Neural-network predictions

Compound & Space group & Method & Predicted a$_V$ (lowest direct gap) [eV] \\
\hline
Mn$_6$O$_{34}$Se$_2$V$_3$Y$_7$ & P$\bar{1}$, no. 2 & ML-DFT-r2SCAN & 0.16 \\
Sr3CaNb2WO12 & R-3m & ML-DFT-r2SCAN & -1.38 \\
Na$_2$SSe$_3$SiSr & P1, no. 1 & ML-r2SCAN+rVV10 & -0.90 \\
BaCaS2 & R-3m & ML-r2SCAN+rVV10 & 1.73 \\
Ag$_2$CaO$_6$Ti$_2$ & Pnnm, no. 58 & ML-r2SCAN+rVV10 & 0.05 \\
AlLaTe$_3$ & C2/m, no. 12 & ML-r2SCAN+rVV10 & 1.78 \\
Ca2InRuO6 & P-1 & ML-DFT-r2SCAN & -0.26 \\
Ba2SiS2Se2 & P21/m & ML-r2SCAN+rVV10 & 1.28 \\